ML-DFT (r2SCAN) predicts that Cu$_3$Mn in Imm2 has a Drude plasma energy ħΩ_p of 5.88 eV.
ML-r2SCAN with HSE06 band edges gives a Ga dopant on a Sn site in AlS$_3$SnTl in P$\bar{1}$ (in the growth environment that most promotes this defect) (remark: further charges may be stable) a defect formation energy E^f for a mid-gap Fermi level of 0.79 eV.
ML-hybrid DFT (HSE06) gives NiTe$_4$Ti in P$\bar{3}$m1 a predicted band-gap energy of 0.00 eV.
ML-r2SCAN+rVV10 gives BaLa5AlTiO2 in P4/mmm a modulus of elasticity in shear of 33.4 GPa.
ML-DFT (r2SCAN) predicts that amorphous Zr70Ta25Fe5 (remark: a learned potential made the glass) has a dens. of 8.69 g/cc.
ML-hybrid DFT (HSE06) predicts that the S$_3$Sc$_2$(201) surface in Pnma (from the bulk band edges) has a VBM depth below vacuum of 6.30 eV.
ML-r2SCAN+rVV10 predicts that Co$_9$Np$_4$Pa$_8$S$_{12}$Se$_{24}$ in P$\bar{1}$ has a hole effective mass of 6.2 m_e.
ML-r2SCAN+rVV10 gives cubic PtAs2(100) covered by hexagonal BaNiO3(11-20) (remark: this method failed a lab check) a work of interfacial separation of 1.23 J m⁻².
ML-r2SCAN+rVV10 predicts that Ca$_{30.8}$Si$_{15.8}$O$_{35.2}$N$_{18.2}$ glass (remark: a learned potential made the glass) has a formation energy per atom of -2.53 eV/atom.
ML-r2SCAN+rVV10 with HSE06 band edges gives orthorhombic Zn$_2$PN$_3$(100) with a cubic Mo(110) overlayer (remark: this method failed a lab check) a Schottky barrier to the conduction band of 1.88 eV.
ML-DFT (PBEsol) gives Cr$_3$Se$_8$Te$_4$Y$_2$Zr$_4$ in Pmn2$_1$ a ΔH$_f$ of -1.04 eV/atom.
ML-r2SCAN with HSE06 band edges gives a Cl dopant on a S site in LaPS in P2$_1$ (remark: further charges may be stable) an E(0/1+) - E$_{VBM}$ of 0.80 eV.
an ML model of a dielectric-dependent hybrid + SOC predicts that BaHf0.75Ti0.25O3/Ba0.5Pb0.5Zr0.5Ge0.5O3 on LaGaO3(001) (remark: this method failed a lab check) has an electron barrier from BaHf$_{0.75}$Ti$_{0.25}$O$_3$ into Ba$_{0.5}$Pb$_{0.5}$Zr$_{0.5}$Ge$_{0.5}$O$_3$ of 0.55 eV.
ML-DFT (r2SCAN) gives the YRh$_5$/diamond(111) contact a γ$_{int}$ of 2.78 J m⁻².
ML-DFT (r2SCAN) predicts that the BaCo$_2$Ge$_2$(116) surface in I4/mmm has a surface energy σ of 0.95 J m⁻².
ML-hybrid DFT (HSE06) gives K3InGe5O12(OH)2 in Cc a predicted band-gap energy of 4.80 eV.
ML-hybrid DFT (HSE06) gives the (100) surface of Ca2Si in Pnma (from the bulk band edges) a VBM depth below vacuum of 2.41 eV.
ML-DFT (r2SCAN) gives AmBa$_2$O$_6$Ta in R$\bar{3}$ an electron effective mass m* of 3.1 m_e.
ML-DFT (r2SCAN) predicts that crystalline MoZrN2 on amorphous Al2O3 (remark: a learned potential made the glass) has an unrelaxed work of separation of 1.90 J m⁻².
ML-hybrid DFT (HSE06) gives a N dopant on a Se site in ordered Hg$_{0.5}$Zn$_{0.5}$Se in Cm (remark: further charges may be stable) an acceptor ionization energy (1-/0) of 0.02 eV.
ML-r2SCAN+rVV10 predicts that Ba$_2$I$_6$Pb in R$\bar{3}$m has a hole effective mass of 1.53 m_e.
ML-DFT (r2SCAN) gives Zr2Ni3IrAs4 in P-4m2 a ΔH$_f$ of -0.63 eV/atom.
ML-r2SCAN with HSE06 band edges gives a Li dopant on a Cd site in Ag$_2$CdGa$_2$S$_8$Zn$_3$ in P1 (in the growth environment that most promotes this defect) (remark: further charges may be stable) a defect formation energy E^f for a mid-gap Fermi level of -0.06 eV.
ML-r2SCAN+rVV10 predicts that a film of cubic PbTe(110) on tetragonal SrO$_2$(001) (remark: this method failed a lab check) has a work of interfacial separation of 0.36 J m⁻².
ML-hybrid DFT (HSE06) predicts that the CaMg$_5$N$_4$(0001) surface in P$\bar{3}$m1 (from the bulk band edges) has a VBM depth below vacuum of 3.49 eV.
ML-DFT (r2SCAN) gives TiV2Cu in Immm a Drude plasma energy ħΩ_p of 3.40 eV.
ML-r2SCAN+rVV10 predicts that hafnium silicon titanium lanthanum oxide glass (Hf$_{0.54}$Si$_{0.27}$Ti$_{0.12}$La$_{0.07}$O$_{1.965}$) (remark: a learned potential made the glass) has an elastic modulus of 110 GPa.
ML-DFT (r2SCAN) gives the CrGdV$_8$(010) surface in Cmc2$_1$ a workfunction of 3.60 eV.
ML-r2SCAN+rVV10 gives two-layer TaI$_2$ (remark: this method failed a lab check) an interlayer separation energy of 0.255 J m⁻².
ML-DFT (r2SCAN) predicts that Au$_2$Ca$_5$Pt in Imm2 has a Drude plasma energy ħΩ_p of 3.09 eV.
ML-r2SCAN with HSE06 band edges gives the YSb/AlN(000$\bar{1}$) contact (remark: this method failed a lab check) a Schottky barrier to the conduction band of 2.40 eV.
ML-r2SCAN with HSE06's shift predicts that Nb-Se-Si glass (37 at.% Se and 25 at.% Si, balance Nb) (remark: a learned potential made the glass; this method failed a lab check) has a predicted band gap energy by the Tauc method of 2.10 eV.